- rhombohedral Sr2LaMg2In2 in #166: ML-r²SCAN rms Fermi velocity 3.68 ×10⁵ m/s
- rhombohedral Sc2TlP in #166: ML-r²SCAN rms Fermi velocity 5.10 ×10⁵ m/s
- orthorhombic YVMn11 in #44: ML-r²SCAN rms Fermi velocity 1.40 ×10⁵ m/s
- Co3Ni4Pt in Pmma: ML-r²SCAN rms Fermi velocity 3.98 ×10⁵ m/s
- Sc5Ge2S3 in C2/m: ML-r²SCAN rms Fermi velocity 6.01 ×10⁵ m/s
- cubic Ca6ScSe8 in #225: ML-r2SCAN+rVV10 rms Fermi velocity 2.22 ×10⁵ m/s
- monoclinic Fe2Mo4GaSi in #12: ML-r²SCAN rms Fermi velocity 2.96 ×10⁵ m/s
- orthorhombic Zr2AgIn5 in #55: ML-r²SCAN rms Fermi velocity 7.32 ×10⁵ m/s
- Ca2Sc2Ag in I4/mmm: ML-r²SCAN rms Fermi velocity 3.12 ×10⁵ m/s
- hexagonal Zr2V12N7 in #174: ML-r²SCAN rms Fermi velocity 1.82 ×10⁵ m/s
- tetragonal La2Co3NiP4 in #115: ML-r²SCAN rms Fermi velocity 4.11 ×10⁵ m/s
- monoclinic Au2Zn4Ga in #12: ML-r²SCAN rms Fermi velocity 11.2 ×10⁵ m/s
- Ti4Co5Ga in P4/mmm: ML-r²SCAN rms Fermi velocity 3.58 ×10⁵ m/s
- monoclinic Zn9Fe8Co9Ru6Pt in #8: ML-r²SCAN rms Fermi velocity 3.45 ×10⁵ m/s
- tetragonal Mg4Co in #87: ML-r²SCAN rms Fermi velocity 6.29 ×10⁵ m/s
- orthorhombic AuRh4Zn3 in #47: ML-r²SCAN rms Fermi velocity 3.94 ×10⁵ m/s
- rhombohedral CuLaAg4In2 in #166: ML-r²SCAN rms Fermi velocity 6.61 ×10⁵ m/s
- MnAuSi in Pnma: ML-r²SCAN rms Fermi velocity 4.98 ×10⁵ m/s
- monoclinic LaNiZnZrAg in #10: ML-r²SCAN rms Fermi velocity 3.20 ×10⁵ m/s
- cubic BaMnIn3 in #221: ML-r²SCAN rms Fermi velocity 4.01 ×10⁵ m/s
- tetragonal WAl2Pt3 in #123: ML-r²SCAN rms Fermi velocity 6.88 ×10⁵ m/s
- V3Ta8 in C2/m: ML-r²SCAN rms Fermi velocity 3.39 ×10⁵ m/s
- orthorhombic YbAuSi in #44: ML-r²SCAN rms Fermi velocity 3.15 ×10⁵ m/s
- hexagonal Ba2Al12SnPt16 in #187: ML-r²SCAN rms Fermi velocity 5.06 ×10⁵ m/s
- Hf2TiNi3PdAs4 in Pm: ML-r²SCAN rms Fermi velocity 2.18 ×10⁵ m/s
- tetragonal Rh2NbSn in #139: ML-r²SCAN rms Fermi velocity 3.49 ×10⁵ m/s
- NbRh6Ni2 in R3: ML-r²SCAN rms Fermi velocity 2.50 ×10⁵ m/s
- hexagonal ScRuZrAl in #186: ML-r²SCAN rms Fermi velocity 2.79 ×10⁵ m/s
- trigonal ordered Ti0.5Zr0.5ZnGa in #164: ML-r²SCAN rms Fermi velocity 4.37 ×10⁵ m/s
- orthorhombic CaGaAl5 in #62: ML-r²SCAN rms Fermi velocity 6.69 ×10⁵ m/s
- Ca3Pd12Ag in P4/mmm: ML-r²SCAN rms Fermi velocity 3.25 ×10⁵ m/s
- tetragonal Pd12NiAg3 in #123: ML-r²SCAN rms Fermi velocity 4.02 ×10⁵ m/s